crystal, symmetry, method, result
cubic intermetallic Ni24Pt5, I-43m, ML-r2SCAN meta-GGA, log moment slope with log volume 0.75
orthorhombic vanadium osmium boride (V15OsB16), Aem2, ML-r2SCAN meta-GGA, bulk over shear modulus 1.233